# Learned estimates of DFT results for known or invented materials (not first-principles results)

| Crystal | Symmetry | Method | Remark | Result |
|---|---|---|---|---|
| NiSnOS | P-1 | ML-r2SCAN | - | modulus of rigidity 23.3 GPa |
| In0.375Ga0.625As0.75P0.25/GaAs heterojunction on GaAs(001) | - | ML-HSE06+SOC | this method failed a lab check | Ev(In0.375Ga0.625As0.75P0.25) - Ev(GaAs) 0.02 eV |